Output of a DFT surrogate for real and hypothetical materials (not calculations).

At the ML-r2SCAN+rVV10 with HSE06 band edges level, monolayer GeS on a TaSe2 electrode (remark: this method failed a lab check) shows an electron Schottky barrier of 2.13 eV.

At the ML-r2SCAN+rVV10 with HSE06 band edges level, monolayer SnSe on a TiC(100) electrode (remark: this method failed a lab check) shows an electron Schottky barrier of 1.07 eV.

At the ML-r2SCAN+rVV10 with HSE06 band edges level, monolayer Bi2Se3 on an Ir(111) electrode (remark: this method failed a lab check) shows an electron Schottky barrier of -0.64 eV.

According to ML-r2SCAN+rVV10 with HSE06 band edges, monolayer MoSSe (Se side down) on a V(110) electrode (remark: this method failed a lab check) has an electron Schottky barrier of 0.97 eV.